Estimated by a model fitted to DFT

compound  space group  case  functional  result
baddeleyite-type HfO2  -  complex of Li at the Hf position and Zr at the Hf position  ML-predicted HSE06  binding energy (positive if they attract) (Li_Hf(+1) + Zr_Hf(0) → Li_Hf–Zr_Hf(+1)) 0.01 eV
4H-SiC  P63mc  Fe on C's site next to Sc on Si's site  ML-estimated HSE06  binding energy (positive if they attract) (Fermi level at the conduction band's bottom) -0.21 eV